Surrogate-model predictions

1. C2/m TaAs2(20-1) on P6/mmm YbSi2(11-21): ML-predicted r2SCAN+rVV10 W_sep 1.63 J/m2
2. Sr (10-11)/ThOTe (001) interface: ML-predicted r2SCAN+rVV10 (remark: this method failed a lab check: work of separation) W_sep 0.99 J/m2
3. MgAg (100)/YB12 (100) interface: ML-predicted r2SCAN+rVV10 W_sep 2.44 J/m2
4. HfB12 (110)/TmAu (110) interface: ML-predicted r2SCAN+rVV10 W_sep 3.64 J/m2
5. AuSn4 (001)/Pt2B (10-10) interface: ML-predicted r2SCAN+rVV10 W_sep 1.88 J/m2
6. Ti5Se4 (110)/ThRh3 (110) interface: ML-predicted r2SCAN+rVV10 W_sep 2.7 J/m2
7. LaSn3 (111)/LaYO3 (110) interface: ML-predicted r2SCAN+rVV10 (remark: this method failed a lab check: work of separation) W_sep 0.95 J/m2
8. Pnma Pd3B(001) on Cmcm TaB(111): ML-predicted r2SCAN+rVV10 W_sep 4.13 J/m2
9. Re (10-11)/KH (100) interface: ML-predicted r2SCAN+rVV10 (remark: this method failed a lab check: work of separation) W_sep 1 J/m2
10. Fm-3m Na2O(111) on Fd-3m Ag2MoO4(111): ML-predicted r2SCAN+rVV10 W_sep 0.84 J/m2
11. Fm-3m Pb(100) on R-3m GaGeTe(0001): ML-predicted r2SCAN+rVV10 (remark: this method failed a lab check: work of separation) W_sep 0.34 J/m2
12. interface between CuPd (110) and Ca-terminated CaTiO3 (010): ML-predicted r2SCAN+rVV10 (remark: this method failed a lab check: a work of adhesion's change between two substrates) W_sep 1.09 J/m2